Sr6CaAl5NiAg2Au2 (No. 107) / ML-DFT-r2SCAN / rms Fermi velocity: 4.14 ×10⁵ m/s
Te8Co3Rh (Cm) / ML-DFT-r2SCAN / rms Fermi velocity: 4.91 ×10⁵ m/s
Sc4Ru15Sn (No. 123) / ML-DFT-r2SCAN / rms Fermi velocity: 3.04 ×10⁵ m/s
CuAu4Mo2 (No. 166) / ML-DFT-r2SCAN / rms Fermi velocity: 5.98 ×10⁵ m/s
Zn2InSe2 (No. 164) / ML-DFT-r2SCAN / rms Fermi velocity: 6.61 ×10⁵ m/s
YPt5Ga (No. 123) / ML-DFT-r2SCAN / rms Fermi velocity: 5.07 ×10⁵ m/s
Sn2Rh5 (No. 12) / ML-DFT-r2SCAN / rms Fermi velocity: 2.78 ×10⁵ m/s
Cs3Ce2SnS6 (No. 12) / ML-r2SCAN+rVV10 / rms Fermi velocity: 0.523 ×10⁵ m/s
Ca2Ag3AlGe4 (P-4m2) / ML-DFT-r2SCAN / rms Fermi velocity: 8.6 ×10⁵ m/s
Lu9Co3Te6C2S4 (No. 99) / ML-DFT-r2SCAN / rms Fermi velocity: 2.84 ×10⁵ m/s
La3PtRu (No. 11) / ML-DFT-r2SCAN / rms Fermi velocity: 2.91 ×10⁵ m/s
TiVS2 (P-3m1) / ML-DFT-r2SCAN / rms Fermi velocity: 2.52 ×10⁵ m/s